Within an ML model of a learned potential, amorphous La2O3/Al2O3-doped SiO2 (19.5 mol% La2O3 and 2.4 mol% Al2O3) is found to have a density of 3.67 g cm⁻³.

amorphous Hf60Si40 oxide was studied in ML-r²SCAN+rVV10 (remark: a learned potential made the glass), where its energy of formation equals -3.38 eV atom⁻¹.

amorphous Si44Al42Fe14 oxynitride with 45% N was studied in ML-r²SCAN with HSE06's shift (remark: a learned potential made the glass; this method failed a lab check), where its estimated optical band gap Eg from the Tauc plot equals 4.03 eV.

The H_i defect in MgCdS2 [#122] (under the most favorable growth conditions for the defect) was studied in ML-r²SCAN+rVV10 with HSE06 band edges (remark: further charges may be stable), where its E_form (EF at midgap) equals 1.52 eV.

Within ML-r²SCAN+rVV10 with HSE06 band edges, P2/c InNbO4(110) on P63/mmc BN(0001) is found to have a valence band offset ΔEv (positive if lower in BN) of -1.45 eV.

The Br_S defect in Sc2Te2S [#60] was studied in ML-HSE (remark: further charges may be stable), where its (1+/0) donor level above the valence band equals 1.04 eV.

ScWMg3 [#63] was studied in ML-r²SCAN, where its ΔHf equals 0.10 eV atom⁻¹.

Within ML-GGA-PBEsol, TiV5C4 [#12] is found to have a modulus of elasticity in shear of 109 GPa.